Estimates, from a fitted model

Short answer: ML-estimated average atomic volume of GaCsP2H2O8 is 13.55 Å³.

# ML-estimated band gap of Zn3SmP3: 1.01 electronvolts

- NiAsSe3: ML-estimated band gap ~ 0.9 eV

Table 1. Selected properties of NiRbP2H5O9. ML-estimated atomic volume Ω: 11.0 Å³ per atom

Answer: the room-temperature ML-estimated band gap of SbTeBr is 1.3 eV.

The ML-estimated incompressibility of Ti6Li2BaO14 lies near 146 GPa.

Example 2.3. Rb5Li6La11O22 has an ML-estimated energy gap of 5.59 eV.

This thesis concerns TlCrO2, which has an ML-estimated thermal conductivity k of 1.2 W/(m K).

For the model, KNd2CuS3.84Se0.16 gets an ML-estimated bandgap of 1.93 eV.

> what's the room-temperature ML-estimated electrical resistivity ρ of NaZr2O4?
146 μΩ·cm

Datasheet — Sb12S (R-3m, rhombohedral)
ML-estimated hardness H ........ 0.56 GPa

Actually the ML-estimated band gap E_g of Y2Rb3F9 is 10.18 eV.